Formula & Symmetry & Functional & Remark & Result \\
\hline
La₄Zr₅Sc₄Cu₂Ir₆ & Pc, #7 & ML-r²SCAN & - & C13 85 GPa \\
K₂ThScCl₉ & P1, #1 & ML-r²SCAN+rVV10 & - & F_vib including zero-point energy at 200 K -2 meV atom⁻¹ \\
SrMgV₂Ni₁₄O₁₄ & P2/m, #10 & ML-r²SCAN & - & light transmittance τv of a 10 nm layer 51 % \\
ScZrPt₄Ga₂ & P6̄m2, #187 & ML-r²SCAN & - & light transmittance τv of a 10 nm layer 33 % \\
PdZnAl & I4mm & ML-r²SCAN & - & interband contribution to ε2 at 2 eV 16 \\
amorphous tin hafnium indium gallium oxide (Hf/(Sn+Hf+In+Ga) = 0.26, In/(Sn+Hf+In+Ga) = 0.11, Ga/(Sn+Hf+In+Ga) = 0.09) & - & ML-r²SCAN+rVV10 & a learned potential made the glass & average bond distance 2.08 Å \\
TlVO3 & P-31c & ML-r²SCAN and r²SCAN+rVV10 & - & electronic contribution to the polarizability 11 Å³ per formula unit \\
La2Pt3IrGe4 & P-4m2 & ML-r²SCAN & - & ρ × λ (worst axis) 53 ×10⁻¹⁶ Ω m² \\